Estimates for ideal, clean interfaces

Q: What does estimated r2SCAN+rVV10 give for I4/mmm La2BiO2(101) on Fm-3m NbN(100)?
A: The separation work is 1.03 J/m².

Q: What does estimated r2SCAN+rVV10 give for the Cu (111)/HfPdSn (110) interface (remark: this method failed a lab check: work of separation)?
A: The separation work is 3.1 J/m².

Q: What does estimated r2SCAN+rVV10 give for the TiN (100)/ZrSi (111) interface?
A: The separation work is 1.41 J/m².

Task: estimate the estimated r2SCAN+rVV10 result for the Hf (0001)/TiSi2 (111) (C49 structure) interface (remark: this method has passed no lab check, and failed one on pairs that react).
Answer: ideal work of separation (W_sep) 3.79 J/m²

Q: What does estimated r2SCAN+rVV10 give for the Sn (110)/TiGe2 (010) interface?
A: The separation work is 1.52 J/m².

Q: What does estimated r2SCAN+rVV10 give for Pm-3m YAg(110) on Pbcn Rh2S3(010) (remark: this method failed a lab check: work of separation)?
A: The separation work is 3.24 J/m².

Q: What does estimated r2SCAN+rVV10 give for Pm-3m TbHg(100) on Pm-3m VTc(111)?
A: The separation work is 3.7 J/m².

Task: estimate the estimated r2SCAN+rVV10 result for the AuZn (100)/BP (110) interface (remark: this method failed a lab check: work of separation).
Answer: separation work 2.08 J/m²